P213 CoSi(110) on Fm-3m Ar(100)
functional: ML-r2SCAN+rVV10 with HSE06 band edges
remark: this method failed a lab check
barrier height ΦBn: 4.29 eV

Ga(SO4)(OH) (C2/c)
functional: ML-r2SCAN
E_form: -1.56 eV per atom

Pt(001)/SnO2(100) interface
functional: ML-r2SCAN+rVV10
remark: this method failed a lab check
ideal work of separation: 1.48 J m⁻²

kesterite-type ZnAg2GeSe4
functional: ML-r2SCAN
remark: without LO-TO splitting
top zone-centre optical mode: 261 cm⁻¹

Zr2La2O7 (C2/m, monoclinic), N incorporated on the O sublattice
functional: ML-r2SCAN with HSE06 band edges
remark: further charges may be stable
charge-state transition level (0/1-) referenced to the VBM: 2.10 eV

SiO2/HfO2 (amorphous, oxide dipole layer with P/Th = 75/25)
functional: ML-r2SCAN
remark: a learned potential made the glass; this method failed a lab check; the HfO2 is largely crystalline
Vt shift: -0.512 V

TaCr2/SiGe(110) interface
functional: ML-r2SCAN with HSE06 band edges
remark: this method failed a lab check
barrier height ΦBn: 0.63 eV

Y2GaC (P4/mnc, tetragonal)
functional: ML-r2SCAN
E_form: -0.49 eV per atom